Surrogate-model predictions

ML-predicted r2SCAN+rVV10 gives PdCoO₂(0001) grown on Sc₃InN(110) an ideal work of separation (W_sep) of 5.09 J/m2.
ML-predicted r2SCAN+rVV10 gives P213 RuSi(100) on I41/a BaAu2O4(112) an ideal work of separation (W_sep) of 3.25 J/m2.
ML-predicted r2SCAN+rVV10 gives the Al₃Sc(111)/scheelite-structured BaWO₄(101) interface (remark: this method failed a lab check: a work of adhesion's change between two substrates) a separation work of 0.62 J/m2.
ML-predicted r2SCAN+rVV10 gives the Rh(001)/MnP-structured NiGe(111) interface (remark: this method has passed no lab check, and failed one on pairs that react) a separation work of 4.26 J/m2.
ML-predicted r2SCAN+rVV10 gives Os(0001) grown on TmAu(111) an ideal work of separation (W_sep) of 3.49 J/m2.
ML-predicted r2SCAN+rVV10 predicts that Fe₃O₄(110) grown on ScAlN₂(010) [wurtzite (10-10)] (remark: this method failed a lab check: work of separation) has an ideal work of separation (W_sep) of 2.55 J/m2.
ML-predicted r2SCAN+rVV10 gives BaAg₂(011) grown on Hf₃Al₃C₅(0001) an ideal work of separation (W_sep) of 1.78 J/m2.
ML-predicted r2SCAN+rVV10 predicts that Ta₂Ni(110) grown on cubic CuI(111)A (remark: this method failed a lab check: work of separation) has an ideal work of separation (W_sep) of 2.22 J/m2.